Surrogate-model predictions

Crystal, Method, Ideal work of separation (W_sep) [J/m2]
I4/mcm Ta2Si(101) on P63/mmc Ti2GaN(0001), ML-predicted r²SCAN+rVV10, 4.39
tetragonal YSi2(001)/orthorhombic ZrGe2(001), ML-predicted r²SCAN+rVV10, 1.91